ML estimates for possibly hypothetical materials (not first-principles results):

| formula | space group | theory | remark | result |
|---|---|---|---|---|
| Ag₂P₄Sr | No. 12 | ML-DFT-r2SCAN | - | shear modulus 27.5 GPa |
| Hg₂Se₂TeZn | No. 111 | ML-r²SCAN+rVV10 | - | shear modulus 16.2 GPa |
| Zr(0001) on RuB2(110) (ruthenium diboride structure) | - | ML-r²SCAN+rVV10 | this method failed a lab check | work of separation 4.89 J/m² |
| Mn₃Ir deposited on amorphous Al₂O₃ | - | ML-DFT-r2SCAN | a learned potential made the glass | unrelaxed work of separation 1.96 J/m² |